Neural-network predictions for materials that may not exist (not calculations).

ML-r2SCAN run on Ba2GeF8 [C2/m] finished: r2SCAN gap without the coupling = 6.44 eV
ML-r2SCAN run on Rb4Mo5O15(SeO3)2·2H2O [C2] finished: r2SCAN gap without the coupling = 3.23 eV
ML-r2SCAN run on tetragonal CdAl2SiAs4 [I-42m] finished: r2SCAN gap without the coupling = 1.69 eV
ML-r2SCAN run on YGa3I12 [C2/c] finished: r2SCAN gap without the coupling = 2.45 eV
ML-r2SCAN run on trigonal BaSrTe3Mo3O20 [P3] finished: r2SCAN gap without the coupling = 3.04 eV
ML-r2SCAN run on Cs2AgSb [P63/mmc] finished: r2SCAN gap without the coupling = 1.06 eV
ML-r2SCAN run on Al3InAg2Pt2Rh2O14 [Imma] finished: r2SCAN gap without the coupling = 1.23 eV
ML-r2SCAN run on monoclinic PaSbS4 [C2/m] finished: r2SCAN gap without the coupling = 1.17 eV
ML-r2SCAN run on CsScS2 [I-42d] finished: r2SCAN gap without the coupling = 3.25 eV
ML-r2SCAN run on Ga4Ge3O12 [P-1] finished: r2SCAN gap without the coupling = 3.03 eV
ML-r2SCAN run on Cs2TlAsBr6 [P21/c] finished: r2SCAN gap without the coupling = 1.39 eV
ML-r2SCAN run on monoclinic Cs2CaV2O6Cl2 [Cm] finished: r2SCAN gap without the coupling = 3.42 eV
ML-r2SCAN run on monoclinic Ca3ZrGe2O9 [C2/m] finished: r2SCAN gap without the coupling = 4.13 eV
ML-r2SCAN run on monoclinic C16H14SrO8 [C2/c] finished: r2SCAN gap without the coupling = 3.32 eV
ML-r2SCAN run on monoclinic CaPb2GeSe4 [P2/m] finished: r2SCAN gap without the coupling = 0.40 eV
ML-r2SCAN run on monoclinic K3Li2IO6 [C2/m] finished: r2SCAN gap without the coupling = 2.93 eV